Estimated by a model fitted to DFT

| Formula | Method | Remark | Work of separation [J/m2] |
|---|---|---|---|
| TiN(001) on B-ended W2B(001) (CuAl2 structure) | ML-predicted r2SCAN+rVV10 | this method has passed no lab check, and failed one on pairs that react | 2.18 |